compound, space group, system, method, surface energy per unit area [J/m²]
MgZn2Te3, #9, (010)-oriented surface, ML-r2SCAN+rVV10, 0.4
Na2PbO2, R-3m, (0001) surface, ML-r2SCAN+rVV10, 0.3
Ba2GdPuO6, #225, (110)-oriented surface, ML-r2SCAN+U, 1.1
Ti6Zn2SnBi3, #25, (010)-oriented surface, ML-r2SCAN+rVV10, 1.2
HfRh3B, #221, (211)-oriented surface, ML-r2SCAN+rVV10, 2.7
Sc3NiSn2, #62, (100)-oriented surface, ML-r2SCAN, 1.3
NaCu6O8, #225, (311)-oriented surface, ML-r2SCAN, 0.8
Sr3RuO5, #194, (20-21)-oriented surface, ML-r2SCAN, 1.0
Ca2Zn4(NH2)3F9, #4, (013)-oriented surface, ML-r2SCAN, 0.4
LaPdSiN, P4/nmm, (001) surface, ML-r2SCAN, 1.2
MnCo2Mo2, #65, (151)-oriented surface, ML-r2SCAN, 2.6
K2Se2O7, #43, (100)-oriented surface, ML-r2SCAN, 0.2
SrCu2Ga, #166, (10-17)-oriented surface, ML-r2SCAN, 1.0
Ta17C9N10, #12, (010)-oriented surface, ML-r2SCAN, 1.5
Al3Fe2Pt8, #225, (311)-oriented surface, ML-r2SCAN, 1.8
Rb2CeBr8, #12, (110)-oriented surface, ML-r2SCAN+D4, 0.1
BaRa2Sb2, P-3m1, (10-10) surface, ML-r2SCAN+rVV10, 0.6
ScGeNbO6, #14, (100)-oriented surface, ML-r2SCAN, 1.0
MnAg2, #63, (131)-oriented surface, ML-r2SCAN, 1.1
Hf5Al3P, #193, (21-31)-oriented surface, ML-r2SCAN, 2.1
Ag3SnTe4, #121, (101)-oriented surface, ML-r2SCAN+rVV10, 0.4
Ni6TaO8, #97, (110)-oriented surface, ML-r2SCAN, 1.0
Li3V2Ru4O2, #12, (20-1)-oriented surface, ML-r2SCAN, 1.1
Hf9BeSi4, #69, (001)-oriented surface, ML-r2SCAN, 2.2
Hg4NiBe3S8, #81, (102)-oriented surface, ML-r2SCAN+rVV10, 0.6
YCo2W4, #139, (107)-oriented surface, ML-r2SCAN, 2.6
Ge2TiO6, P42/mnm, (111) surface, ML-r2SCAN, 1.1
Th2IrN2, #139, (001)-oriented surface, ML-r2SCAN, 1.3
YInGeO5, #55, (100)-oriented surface, ML-r2SCAN+U, 1.2
SrCd2Ti2O7, #36, (010)-oriented surface, ML-r2SCAN, 1.0
ZnNiMnF6, #6, (012)-oriented surface, ML-r2SCAN+U, 0.6
Co2PtCu2, #65, (113)-oriented surface, ML-r2SCAN, 1.8